monoclinic ordered ZnTe0.5Se0.5 (space group Cm), Br substituting for Se (BrSe); ML-r2SCAN+rVV10 with HSE06 band edges (remark: further charges may be stable); (0/-) charge transition level below the CBM: 0.0 eV
hexagonal Ba2HfGa7Ni (space group P6/mmm); ML-r²SCAN; imaginary part of the dielectric constant at a wavelength of 633 nm: 25
tetragonal K2CaEuBi2 (space group P-4m2); ML-r2SCAN+rVV10; vibrational energy at 0 K: 17 meV atom⁻¹
trigonal Ta3SeI3F4 (space group P3m1); ML-r2SCAN+rVV10; conduction-band density-of-states effective mass: 5 m₀
monoclinic Rb3Ba2PaTe6 (space group C2/m); ML-r2SCAN+rVV10 shifted to the HSE06 gap; 589 nm birefringence: 0.13
cubic K2LiGaF6 (space group Fm-3m); ML-r²SCAN; arithmetic mean of the phonon frequencies: 253 cm⁻¹
trigonal Sr2Zn2O2SeS (space group P3m1), Sn substituting for Sr (SnSr); ML-r2SCAN with HSE06 band edges (remark: further charges may be stable); (+/0) charge transition level below the CBM: 2.0 eV
tetragonal FrMgP (space group P4/nmm); ML-r2SCAN+rVV10; hole eff. mass (c direction): 6 m₀
monoclinic ordered Ba0.5Sr0.5SnTe1.5Se0.5 (space group P2/m); ML-r2SCAN+rVV10; conduction-band density-of-states effective mass: 0.6 m₀
CsVWO6 (space group P-1); ML-r²SCAN; hole eff. mass (c direction): 6 m₀
orthorhombic SrGd2O4(100) deposited on orthorhombic perovskite BaTiO3(100); ML-r2SCAN+rVV10; interface dipole Δ: -2.3 eV
layered perovskite Ca3Ti2O7(100) deposited on chalcopyrite AgAlTe2(110); ML-r2SCAN+rVV10; shortest film–substrate distance: 1.7 angstrom